Q: What does ML-r2SCAN+rVV10 with HSE06 band edges give for ML Bi$_2$Te$_3$ supported on Ir(110) (remark: this method failed a lab check)?
A: The electron barrier height is -0.52 eV.

Task: estimate the ML-HSE06 result for La$_2$MgCa$_4$Si$_3$ (P$\bar{4}$m2).
Answer: predicted bandgap energy 0.00 eV

Task: estimate the ML-r2SCAN result for CuGaSeS (Pmm2).
Answer: hole effective mass m$_h$* 0.57 m₀

Q: What does ML-r2SCAN give for ZnTe(110) with a ZrBi overlayer?
A: The interface energy is 0.34 J/m2.

Task: estimate the ML-r2SCAN result for Mg2PdAs2 (P63/mmc).
Answer: shear modulus μ 18.4 GPa

Task: estimate the ML-r2SCAN result for the (10-10) surface of BaYZn3AlO7 (P63mc) (from the bulk band edges).
Answer: ionisation energy 5.55 eV

Task: estimate the ML-r2SCAN result for crystalline Ta3HfN4 on amorphous HfO2 (remark: a learned potential made the glass).
Answer: unrelaxed work of separation 1.23 J/m2

Task: estimate the ML-HSE06 result for Sr$_2$Nb$_2$O$_7$ (Imma).
Answer: low-frequency dielectric constant 101

Task: estimate the ML-HSE06 result for GdRhCl6 (C2).
Answer: predicted bandgap energy 3.38 eV

Q: What does ML-r2SCAN+rVV10 with HSE06 band edges give for the I4/mmm Y$_2$BiO$_2$(101)/R$\bar{3}$m B$_6$As(0001) contact (remark: this method failed a lab check)?
A: The electron barrier height is 1.32 eV.

Task: estimate the ML-r2SCAN result for glassy N$_{16}$W$_{58}$Zn$_{26}$ (remark: a learned potential made the glass; the modulus is about 15% above a fully relaxed glass's).
Answer: E 180 GPa

Task: estimate the ML-r2SCAN+U result for Y$_2$SrTiO$_6$ (P2$_1$/c).
Answer: average electron effective mass 3.1 m₀